crystal, symmetry, case, functional, remark, result
CoGdO2, R-3m, -, ML-r2SCAN, -, electronic permittivity by r2SCAN 6.3
"ZrPd3 on Si(001), with segregated Be", -, -, ML-r2SCAN with HSE06 band edges, this method failed a lab check, electron barrier 0.6 eV
amorphous Ga30Se70, -, -, an ML model of a learned potential, -, density 4.5 g/cm³
"PbZrO3–BaPbO3 heterointerface, (001) orientation, at the in-plane lattice constant of LaIn0.5Lu0.5O3", -, -, an ML model of a dielectric-dependent hybrid with spin–orbit coupling, this method failed a lab check, hole barrier from the first layer into the second 0.7 eV
WO3(0001) slab, P6mm, from the bulk band edges, ML-r2SCAN, -, ionization potential 9.1 eV
MgRh2Sn2, I4/mmm, -, ML-r2SCAN, -, predicted band gap 0.0 eV
amorphous Ni69B19W12, -, -, ML-r2SCAN, a learned potential made the glass, formation energy 0.0 eV/atom
amorphous Hf77W23, -, -, ML-r2SCAN, a learned potential made the glass; the modulus is about 15% above a fully relaxed glass's, Young's modulus 99 GPa
amorphous (ZrO2)0.473(Nb2O5)0.212(TiO2)0.315, -, -, ML-r2SCAN, a learned potential made the glass, static dielectric constant 25
"InSb0.5P0.5–Ga0.75In0.25As heterointerface, (001) orientation, at the in-plane lattice constant of InP", -, -, ML-HSE06 with spin–orbit coupling, this method failed a lab check, hole barrier from the first layer into the second 0.4 eV
C14H8N5O3PS, P-1, -, ML-r2SCAN+rVV10, -, mean electron effective mass 8 electron masses
"GaP–GaAs heterointerface, (110) orientation, at the in-plane lattice constant of GaAs", -, -, ML-HSE06 with spin–orbit coupling, this method failed a lab check, electron barrier from the first layer into the second -0.1 eV
BaNi3O4, P-3m1, -, ML-r2SCANh, -, predicted band gap 2.3 eV
"AlP0.0625As0.9375–In0.1875Ga0.8125P0.5Sb0.5 heterointerface, (001) orientation, at the in-plane lattice constant of Al0.25Ga0.75Sb", -, -, ML-HSE06 with spin–orbit coupling, this method failed a lab check, electron barrier from the first layer into the second 0.0 eV
Y2MnH2(102) slab, I4/mmm, -, ML-r2SCAN, -, work function 3.1 eV
NbFe8Si6AuC2, I4/mmm, -, ML-r2SCAN, -, plasma frequency 1.9 eV